Machine-learning estimates, not calculations

* CsICl2 (01-12) covered by BaPbO3 (110): ML-predicted r2SCAN+rVV10 work of separation 0.27 J/m²
* ScPd3 (110) covered by Ni3N (0001): ML-predicted r2SCAN+rVV10 work of separation 3.51 J/m²
* CuAu (101) covered by Au (111): ML-predicted r2SCAN+rVV10 work of separation 2.49 J/m²
* CuZn (110)–MgB-ended MgB2 (10−14) (aluminium diboride type) interface: ML-predicted r2SCAN+rVV10 (remark: this method has passed no lab check, and failed one on pairs that react) work of separation 2.25 J/m²
* SnSe2 (0001) covered by HfTe5 (010): ML-predicted r2SCAN+rVV10 (remark: this method failed a lab check: work of separation) work of separation 0.22 J/m²
* Ni3S2 (10-11) covered by YNi2 (100): ML-predicted r2SCAN+rVV10 work of separation 2.53 J/m²
* ilmenite-type CaSnO3 (0001) covered by TmTl (111): ML-predicted r2SCAN+rVV10 (remark: this method failed a lab check: work of separation) work of separation 1.98 J/m²
* P6/mmm NbAu2(11-20) on P-6m2 MoP(0001): ML-predicted r2SCAN+rVV10 work of separation 4.56 J/m²
* Ir (001)–KMgF3 (110) (cubic perovskite type) interface: ML-predicted r2SCAN+rVV10 (remark: this method failed a lab check: a work of adhesion's change between two substrates) work of separation 0.71 J/m²
* BAs (110) covered by RuSi (100): ML-predicted r2SCAN+rVV10 work of separation 1.98 J/m²
* YAg (110) covered by V (100): ML-predicted r2SCAN+rVV10 work of separation 2.78 J/m²
* DyH2 (110) covered by InTe (100): ML-predicted r2SCAN+rVV10 work of separation 1.18 J/m²